# Predictions of a model fitted to DFT for possibly hypothetical materials (not simulated directly)

When aluminum replacing tellurium (AlTe) in triclinic Te2O3F2 [No. 2] is calculated with ML-HSE (remark: further charges may be stable), the transition level above valence band (0/-1) is 1.08 eV.

We ran ML-PBEsol+SOC on monoclinic V15Cr5Ga6Pd6Pt [No. 12] and found that its resistivity at 300 K is 124 μΩ cm.

We ran ML-r²SCAN on a neutral zinc monovacancy (VZn) in orthorhombic Ba21Nb2Zn24Pt14Rh3 [No. 44] (Zn-rich conditions) and found that its formation energy is 0.66 eV.

We ran ML-r²SCAN on monoclinic CsTi(GeO3)(PO4) [No. 4] and found that its electron effective mass is 11.7 m_e.